Estimates, from a fitted model

# ML-estimated enthalpy of formation ΔH_f [eV per atom]
HfSb (#63): -0.72
Rb3Re3PNO13: -1.94
HfCd: -0.13
ZrY2: -0.06
In10Cd3Cl16: -1.04
ZnPb3: 0.02
NaCaN: -0.53
ZnNO5H3: -0.87
H2SrO2: -2.01
Dy12Ge3C2O28: -3.28
W3SeO8: -1.96
Si0.92Tl0.08: 0.04
FeCoO3: -1.52
Gd2PI3: -1.64
Na(CuTe)2: -0.41
GdAgCl4: -1.96
Y2Al: -0.39
O4SiV: -2.78
CrGaO3: -2.31
MnZr2FeO6: -2.93
KS2: -0.80
GdAlNi4: -0.50
Au5S9: 0.00
LuPt4: -0.72
N2V (#181): -0.56
IrF4: -1.48
MnZn2O4: -1.85
GaSeCl: -1.06
HgBC: 0.23
Ce5B2: -0.27
BiTe0.15S0.85I (#62): -0.38
Cs3MoRh3NCl15: -1.19